# Properties predicted by machine learning for possibly hypothetical materials (not calculations)

SnY₅Al₄ (P4/mmm); ML-r2SCAN meta-GGA; worst-axis resistivity scaling figure of merit ρ_0 × λ: 46.0 ×10⁻¹⁶ Ω m²
HfAuPt2 (P4/mmm); ML-r2SCAN meta-GGA; visible light transmittance of a 10 nm film: 18.8 %
ThRhAgH2 (P63/mmc); ML-r2SCAN meta-GGA; magnetic moment: 0.000 μ_B/atom
CrInGa₂NiO₉ (R3); ML-r2SCAN+U; largest phonon DOS gap: 25 cm-1